Surrogate-model predictions

Calculations on the bromine–carbon complex (Br(Si)–C(i)) in 4H-SiC with ML-estimated HSE06 yield a binding energy of the complex (energy cost of separating the pair) for Br(Si)^{×} + C(i)^{×} → (Br(Si)–C(i))^{×} of 3.17 eV.

With ML-HSE06, we obtain for the arsenic–phosphorus complex (As(Si)–P(N)) in sinoite (Si2N2O) a binding energy of the complex (energy cost of separating the pair) for Fermi level in the middle of the gap of 0.75 eV.

Calculations on the beryllium–tungsten complex (Be(Zr)–W(Zr)) in monoclinic ZrO2 with ML-estimated HSE06 yield a binding energy of the complex (energy cost of separating the pair) for Be(Zr)^{×} + W(Zr)^{••} → (Be(Zr)–W(Zr))^{••} of 0.53 eV.

With surrogate HSE06, we obtain for the iodine–oxygen complex (I(O)–O(i)) in o-HfO2 (Pca21) a binding energy of the complex (energy cost of separating the pair) for I(O)^{•} + O(i)′′ → (I(O)–O(i))′ of 1.11 eV.

Calculations on the cadmium–selenium complex (Cd(Si)–Se(Si)) in Si with estimated HSE06 yield a binding energy of the complex (energy cost of separating the pair) for neutral pair from neutral constituents of 2.75 eV.

With surrogate HSE06, we obtain for the tin–nitrogen complex (Sn(Al)–N(i)) in alpha-Al2O3 a binding energy of the complex (energy cost of separating the pair) for Fermi level in the middle of the gap of 0.92 eV.

Calculations on the fluorine–potassium complex (F(i)–K(i)) in 2H-WSe2 with ML-estimated HSE06 yield a binding energy of the complex (energy cost of separating the pair) for F(i)′ + K(i)^{•} → (F(i)–K(i))^{×} of 0.55 eV.

With surrogate HSE06, we obtain for B on C's site next to interstitial N in C (Fd-3m) a binding energy of the complex (energy cost of separating the pair) for neutral pair from neutral constituents of 3.34 eV.

With ML-HSE06, we obtain for the phosphorus–potassium complex (P(Ga)–K(i)) in GaN a binding energy of the complex (energy cost of separating the pair) for P(Ga)^{×} + K(i)^{•} → (P(Ga)–K(i))^{•} of 0.57 eV.

Calculations on Fe on Al's site next to Ge on Al's site in wurtzite AlN (P63mc) with ML-estimated HSE06 yield a binding energy of the complex (energy cost of separating the pair) for Fermi level at the valence band maximum of -0.42 eV.

Calculations on the arsenic–lanthanum complex (As(Ga)–La(Ga)) in GaAs with ML-estimated HSE06 yield a binding energy of the complex (energy cost of separating the pair) for Fermi level at the valence band maximum of 0.2 eV.

Calculations on Y on Hf's site next to Zr on Si's site in HfSiO4 (I41/amd) with estimated HSE06 yield a binding energy of the complex (energy cost of separating the pair) for Y(Hf)^{×} + Zr(Si)^{•} → (Y(Hf)–Zr(Si))^{•} of 0.24 eV.

With ML-predicted HSE06, we obtain for the sodium–copper complex (Na(Mg)–Cu(i)) in MgO a binding energy of the complex (energy cost of separating the pair) for neutral pair from neutral constituents of 6.34 eV.